# Learned estimates of DFT results

With ML-r2SCAN, we obtain for ordered Zr0.4Ti0.6CdAg2O4 in I-4 an estimated bandgap energy of 0.67 eV.
Calculations on MnPdPt in Cm with ML-r2SCAN yield an estimated bandgap energy of 0.00 eV.